{"compound": "Sr5LuV3IrO15", "space_group": "Pmma", "method": "ML-DFT-r2SCAN", "bare plasma frequency ωpl [eV]": 1.45}
{"compound": "barium thorium iridium silicide (BaThIr₂Si₆)", "space_group": "P4mm, #99", "method": "ML-DFT-r2SCAN", "bare plasma frequency ωpl [eV]": 3.60}
{"compound": "AgAsS", "space_group": "Pnma, #62", "method": "ML-r²SCAN, from the Fermi surface", "⟨ħω_p⟩ [eV]": 0.45}
{"compound": "Pt-Sn compound Pt₅Sn", "space_group": "Cmcm, #63", "method": "ML-DFT-r2SCAN", "bare plasma frequency ωpl [eV]": 4.12}
{"compound": "Sr-Ca-Y-Pt compound SrCa₂YPt", "space_group": "P4/mmm, #123", "method": "ML-DFT-r2SCAN", "bare plasma frequency ωpl [eV]": 2.70}
{"compound": "Ba-Ni-Zn compound Ba₃Ni₄Zn₄", "space_group": "I4̄3m, #217", "method": "ML-DFT-r2SCAN", "bare plasma frequency ωpl [eV]": 2.57}
{"compound": "Y-Mg-Co compound Y₃MgCo₂", "space_group": "P4/mmm, #123", "method": "ML-DFT-r2SCAN", "bare plasma frequency ωpl [eV]": 3.43}
{"compound": "CuInSb", "space_group": "Pmn21", "method": "ML-DFT-r2SCAN", "bare plasma frequency ωpl [eV]": 5.68}
{"compound": "barium gallium tin silicide (Ba₃Ga₂SnSi)", "space_group": "P4/mcc, #124", "method": "ML-DFT-r2SCAN", "bare plasma frequency ωpl [eV]": 2.06}
{"compound": "Ta-Ti compound TaTi₆", "space_group": "I4/mmm, #139", "method": "ML-DFT-r2SCAN", "bare plasma frequency ωpl [eV]": 3.61}
{"compound": "zirconium vanadium boride (ZrVB₄)", "space_group": "P6/mmm, #191", "method": "ML-DFT-r2SCAN", "r2SCAN plasma frequency [eV]": 5.38}
{"compound": "Mg-Ir-Pd compound Mg₆Ir₂Pd", "space_group": "P3̄m1, #164", "method": "ML-DFT-r2SCAN", "bare plasma frequency ωpl [eV]": 4.79}
{"compound": "LaFe5", "space_group": "F-43m", "method": "ML-DFT-r2SCAN", "bare plasma frequency ωpl [eV]": 3.09}
{"compound": "Sn₂Sb₃Te₁₈", "space_group": "P4/mcc, #124", "method": "ML-r²SCAN+rVV10", "bare plasma frequency ωpl [eV]": 2.83}
{"compound": "Sr₃Ga₃Si₃Sn₃Pt₂", "space_group": "C2/m, #12", "method": "ML-DFT-r2SCAN", "bare plasma frequency ωpl [eV]": 3.64}
{"compound": "Li2CuZn", "space_group": "Fm-3m", "method": "ML-DFT-r2SCAN", "bare plasma frequency ωpl [eV]": 8.38}